Surrogate-model predictions

Ga1 N1, tellurium dopant on a nitrogen site adjacent to an iron dopant on a gallium site by ML-predicted hybrid DFT (HSE06) (remark: shallow levels aren't counted) -> transition level above valence band (+2/+1) 0.73 eV
anatase TiO₂ (space group No. 141), titanium-site vacancy adjacent to a copper dopant on a titanium site by ML-hybrid DFT (HSE06) (remark: shallow levels aren't counted) -> transition level above valence band (+1/0) 0.75 eV